GaAs0.0625Sb0.9375/Hg0.125Mg0.875S on AlAs(110)
functional: ML-HSE06+SOC
remark: this method failed a lab check
valence band discontinuity ΔE_v (positive if higher in GaAs₀.₀₆₂₅Sb₀.₉₃₇₅): 2.5 eV

Ge₀.₇₅Si₀.₂₅/Si₀.₅Ge₀.₄₃₇₅Sn₀.₀₆₂₅ heterostructure, strained to GaAs (001)
functional: ML-HSE06+SOC
remark: this method failed a lab check
valence band discontinuity ΔE_v (positive if higher in Si₀.₂₅Ge₀.₇₅): 0.1 eV

AlP/In0.1875Al0.4375Ga0.375P on GaAs(001)
functional: ML-HSE06+SOC
remark: this method failed a lab check
valence band discontinuity ΔE_v (positive if higher in AlP): -0.3 eV

Al₀.₀₆₂₅Ga₀.₉₃₇₅As₀.₃₇₅P₀.₆₂₅/GaAs heterostructure, strained to GaAs (001)
functional: ML-HSE06+SOC
remark: this method failed a lab check
valence band discontinuity ΔE_v (positive if higher in Al₀.₀₆₂₅Ga₀.₉₃₇₅As₀.₃₇₅P₀.₆₂₅): -0.2 eV

Al0.75Ga0.25P0.8125Sb0.1875/Ge0.96875Sn0.03125 on Si0.875Ge0.125(001)
functional: ML-HSE06+SOC
remark: this method failed a lab check
valence band discontinuity ΔE_v (positive if higher in Al₀.₇₅Ga₀.₂₅P₀.₈₁₂₅Sb₀.₁₈₇₅): -1.1 eV

GaAs/Al₀.₁₂₅Ga₀.₈₇₅P₀.₅Sb₀.₅ heterostructure, strained to GaAs (001)
functional: ML-HSE06+SOC
remark: this method failed a lab check
valence band discontinuity ΔE_v (positive if higher in GaAs): -0.4 eV

Ge₀.₄₀₆₂₅Si₀.₅₉₃₇₅/Ge heterostructure, strained to Si₀.₅Ge₀.₅ (110)
functional: ML-HSE06+SOC
remark: this method failed a lab check
valence band discontinuity ΔE_v (positive if higher in Si₀.₅₉₃₇₅Ge₀.₄₀₆₂₅): -0.6 eV

Cd₀.₆₈₇₅Zn₀.₃₁₂₅Se/In₀.₈₁₂₅Al₀.₁₈₇₅As₀.₆₈₇₅P₀.₃₁₂₅ heterostructure, strained to GaSb (001)
functional: ML-HSE06+SOC
remark: this method failed a lab check
valence band discontinuity ΔE_v (positive if higher in Zn₀.₃₁₂₅Cd₀.₆₈₇₅Se): -0.6 eV

In₀.₈₁₂₅Al₀.₁₈₇₅As₀.₄₃₇₅P₀.₅₆₂₅/Ga₀.₅Al₀.₅As heterostructure, strained to GaSb (001)
functional: ML-HSE06+SOC
remark: this method failed a lab check
valence band discontinuity ΔE_v (positive if higher in In₀.₈₁₂₅Al₀.₁₈₇₅As₀.₄₃₇₅P₀.₅₆₂₅): -0.2 eV

In₀.₂₅Ga₀.₇₅As₀.₄₃₇₅P₀.₅₆₂₅/GaAs heterostructure, strained to AlP (001)
functional: ML-HSE06+SOC
remark: this method failed a lab check
valence band discontinuity ΔE_v (positive if higher in In₀.₂₅Ga₀.₇₅As₀.₄₃₇₅P₀.₅₆₂₅): -0.3 eV

In₀.₆₂₅Al₀.₂₅Ga₀.₁₂₅As/Ga₀.₈₇₅In₀.₁₂₅P heterostructure, strained to GaAs (001)
functional: ML-HSE06+SOC
remark: this method failed a lab check
valence band discontinuity ΔE_v (positive if higher in In₀.₆₂₅Al₀.₂₅Ga₀.₁₂₅As): 0.4 eV

GaSb₀.₆₂₅P₀.₃₇₅/Ge₀.₉₃₇₅Si₀.₀₆₂₅ heterostructure, strained to GaAs (110)
functional: ML-HSE06+SOC
remark: this method failed a lab check
valence band discontinuity ΔE_v (positive if higher in GaP₀.₃₇₅Sb₀.₆₂₅): 0.1 eV